Estimates, from a fitted model

# ML-estimated Debye temperature θ_D [K]; ML-estimated formation enthalpy [eV per atom]
GdWAsO (P4/nmm) | 270 -1.76
KTbSe2 | 240 -2.00
K2Fe0.94Cr0.06 (I4/mcm) | 130 0.21
Ce3O4Ni3 | 340 -2.41
SmBaNiO4 | 360 -2.69
TiPt2 (I4/mmm) | 310 -0.83
MgSi2(BO4)2 | 810 -3.02
C9Ag7CrS3 | 200 0.35
ErV0.06Mn0.94Fe11 | 390 -0.02
Li2LaSi | 330 -0.46
TmTc2N2 | 420 -0.85
LaCuCN | 350 -0.65
Si3H7 | 280 0.08
Ti3AlON | 630 -1.75
Al2C3N (P4132) | 880 -0.31
Re23C6 | 440 -0.09
BaCo2N2 | 350 -0.46
B5FY | 810 -1.09
EuAg4As2Pd6Pt2 | 210 -0.38
BH13Ga6NF3 | 250 -0.59
NaEuBi2 | 140 -0.76
LuMo | 210 0.02
GdCo3 | 270 -0.20
CrDyGe3 | 280 -0.47
RhSi0.2Ge0.8 (P213) | 360 -0.59
Al29Fe71 | 470 -0.20
Cs3Hg2F5 | 140 -2.19
GdBPt3 | 260 -0.87
Pd6Ge1.48P1.52 | 260 -0.53
YNiPO | 370 -2.13
Y0.98Eu0.02OBr | 260 -3.32
Co0.94Pd0.06 | 440 0.00